# Output of a DFT surrogate for possibly hypothetical materials

Compound, Space group, Case, Method, Remark, (+1/0) donor level above the valence band [eV]
cubic lanthanum(III) selenide (La2Se3), Ia-3, V_Se defect, ML-HSE06, further charges may be stable, 2.52
trigonal V2MgAg2CaO8, P-3, N_O defect, ML-HSE06, further charges may be stable, 0.89
triclinic TiHf3O8, P1, V_Ti defect, ML-r2SCAN with HSE06 band edges, further charges may be stable, 1.11
rhombohedral TbKS2, R-3m, Cl_S defect, ML-HSE06, further charges may be stable; 4f levels left out, 3.15
rhombohedral scandium carbodiimide (Sc2(CN2)3), R-3c, Al_Sc defect, ML-DD-RSH-CAM, further charges may be stable, 0.87
monoclinic AlScPbS4, P21, Pb_i defect, ML-r2SCAN with HSE06 band edges, further charges may be stable, 2.24
monoclinic Al3InN4, Cm, Ge_Al defect, ML-r2SCAN with HSE06 band edges, further charges may be stable, 3.46
orthorhombic SrBa2As4, Fdd2, Te_As defect, ML-r2SCAN+rVV10 with HSE06 band edges, further charges may be stable, 0.56
hexagonal tungsten diselenide (WSe2), P63/mmc, Sb_Se defect, ML-HSE06, further charges may be stable, 0.01
tetragonal CdCuLiSiTe4, I-4, Cd_Li defect, ML-HSE06, further charges may be stable, 1.61
trigonal Sc2YN3, P-3m1, Ho_Sc defect, ML-DD-RSH-CAM, further charges may be stable; 4f levels left out, 0.01
Ag2PbAsO4, P1, Mg on Pb's site, ML-r2SCAN with HSE06 band edges, further charges may be stable, 0.40
Ba2Sm2Ge6N8O5, P21/m, Mn on Ge's site, ML-r2SCAN with HSE06 band edges, further charges may be stable; 4f levels left out, 1.48
β-copper(II) hypophosphite, -, O_i defect, ML-HSE06, further charges may be stable, 0.60
orthorhombic ZnCa2O3, Cmc21, Er_Zn defect, ML-HSE06, further charges may be stable; 4f levels left out, 3.95
monoclinic GaAgTeSe, Cc, Sr_Ag defect, ML-r2SCAN+rVV10 with HSE06 band edges, further charges may be stable, 1.27
monoclinic Mg2Si2AsP3, C2, V_P defect, ML-HSE06, further charges may be stable, 1.05
monoclinic strontium peroxide (SrO2), C2/c, F_O defect, ML-HSE06, further charges may be stable, 1.15
tetragonal TiPt2O4, P4322, Pt_Ti defect, ML-r2SCAN with HSE06 band edges, further charges may be stable, 0.45
tetragonal Bi2La2BaSe7, P42/mnm, La_Bi defect, ML-r2SCAN with HSE06 band edges, further charges may be stable, 0.06
CdZnSe2, I-42d, La on Cd's site, ML-r2SCAN+rVV10 with HSE06 band edges, further charges may be stable, 1.88
orthorhombic La2LiCsS4, Cmcm, Sr_Cs defect, ML-HSE06, further charges may be stable, 2.92
tetragonal In2ZnSiAs4, I-42m, In_Zn defect, ML-HSE06, further charges may be stable, 1.14
monoclinic InFeCuO4, Cm, S_O defect, ML-r2SCAN with HSE06 band edges, further charges may be stable, 0.80